Surrogate-model predictions

formula & functional & remark & work of separation [J/m²] \\
\hline
hexagonal Pt2Si3(0001)/trigonal MgBr2(0001) interface & ML-r2SCAN+rVV10 & this method failed a lab check: work of separation & 0.43 \\
cubic FeNi3(100)/marcasite-type NiSb2(110) interface & ML-r2SCAN+rVV10 & - & 3.15 \\
rhombohedral BaTiF6(10-10)/orthorhombic Ag2BaSnS4(001) interface & ML-r2SCAN+rVV10 & - & 0.49 \\
face-centered cubic Au(111)/trigonal NiTe2(0001) interface & ML-r2SCAN+rVV10 & - & 1.15 \\
cubic antiperovskite Ca3PN(100)/orthorhombic Ca2Ge(100) interface & ML-r2SCAN+rVV10 & - & 1.42 \\
face-centered cubic Pt(110)/tetragonal CuInSe2(110) interface & ML-r2SCAN+rVV10 & this method failed a lab check: work of separation & 2.39 \\
rutile-type RuO2(110)/tetragonal BaS3(001) interface & ML-r2SCAN+rVV10 & this method failed a lab check: work of separation & 1.28 \\
Pm-3m YAg(110) on P63/mmc InSe(0001) & ML-r2SCAN+rVV10 & this method failed a lab check: work of separation & 1.33 \\
cubic Li2Se(111)/rhombohedral YI3(0001) interface & ML-r2SCAN+rVV10 & - & 0.23 \\
3C-Ag(100)/trigonal BaMg2Bi2(0001) interface & ML-r2SCAN+rVV10 & this method failed a lab check: work of separation & 1.22 \\
Cu3Au(111)/C54-structured TiSi2(111) stack & ML-r2SCAN+rVV10 & this method has passed no lab check, and failed one on pairs that react & 2.56 \\
cubic Ca3BiN(110)/trigonal SiO2(10-11) interface & ML-r2SCAN+rVV10 & - & 2.25 \\
1T-PtTe2(0001)/cubic Tl2PtCl6(111) interface & ML-r2SCAN+rVV10 & this method failed a lab check: work of separation & 0.38 \\
cubic LaMg(111)/hexagonal perovskite Ba5Ta4O15(0001) interface & ML-r2SCAN+rVV10 & this method failed a lab check: work of separation & 1.95 \\
face-centered cubic Pd(111)/cubic ThO2(111) interface & ML-r2SCAN+rVV10 & this method failed a lab check: work of separation & 1.34 \\
Fm-3m YP(100) on I4/mmm OsAl2(110) & ML-r2SCAN+rVV10 & this method failed a lab check: work of separation & 1.96 \\
cubic Ni3Ge(100)/tetragonal YSi2(001) interface & ML-r2SCAN+rVV10 & - & 4.67 \\
hexagonal CuScO2(11-20)/cubic C(100) interface & ML-r2SCAN+rVV10 & - & 2.21 \\
Pnma Ca2SiO4(100) on I-42m Cu2ZnGeS4(001) & ML-r2SCAN+rVV10 & - & 0.72 \\
hexagonal NbN(10-11)/hexagonal Hf(0001) interface & ML-r2SCAN+rVV10 & - & 4.12 \\
P6/mmm ScB2(11-20) on Im-3m Fe(110) & ML-r2SCAN+rVV10 & - & 4.04 \\
CsCl-type HoRh(100)/orthorhombic Cu3Sn(001) interface & ML-r2SCAN+rVV10 & - & 3.18 \\
Co(0001)/HfSi(111) stack & ML-r2SCAN+rVV10 & this method has passed no lab check, and failed one on pairs that react & 3.64 \\
delafossite PtCoO2(01-12)/cubic ZnGa2O4(110) interface & ML-r2SCAN+rVV10 & this method failed a lab check: work of separation & 1.39 \\
Sr(111)/Mo2N(001) stack & ML-r2SCAN+rVV10 & this method has passed no lab check, and failed one on pairs that react & 1.7 \\
tetragonal YSi2(103)/tetragonal FePt(100) interface & ML-r2SCAN+rVV10 & - & 3.46 \\
face-centered cubic Rh(111)/orthorhombic Fe3Al2Si4(001) interface & ML-r2SCAN+rVV10 & - & 5.06 \\
tetragonal Nb3B2(100)/hexagonal Co(10-10) interface & ML-r2SCAN+rVV10 & - & 4.46 \\
hexagonal KSnAs(10-10)/orthorhombic PdSe2(001) interface & ML-r2SCAN+rVV10 & - & 0.65 \\
Fe(110)/Nb2O5(110) stack & ML-r2SCAN+rVV10 & this method failed a lab check: a work of adhesion's change between two substrates & 1.6 \\
hexagonal Co(10-10)/rhombohedral Ga2O3(01-12) interface & ML-r2SCAN+rVV10 & this method failed a lab check: work of separation & 1.74 \\
cubic RuSi(100)/half-Heusler YPtSb(100) interface & ML-r2SCAN+rVV10 & - & 2.74 \\